ML estimates for real and hypothetical materials

Calculations on monoclinic YSbO4 (space group C2/c, monoclinic) with ML-DFT-r2SCAN yield an average linear thermal expansion coefficient at 300 K of 7.7 ppm/°C. Calculations on Fr9SrP6H15Pd4 (space group P1) with ML-r²SCAN, quasi-harmonic to first order yield a direction-averaged linear expansion coefficient α_L(300 K) computed with the r2SCAN functional of 27.3 ppm/°C. Calculations on CdNbO2(OH) (space group P21/c) with ML-r²SCAN, quasi-harmonic to first order yield a direction-averaged linear expansion coefficient α_L(300 K) computed with the r2SCAN functional of 8.1 ppm/°C. With ML-r²SCAN, quasi-harmonic to first order, we obtain for AlSbO3 (space group Pca21) a direction-averaged linear expansion coefficient α_L(300 K) computed with the r2SCAN functional of 5.5 ppm/°C.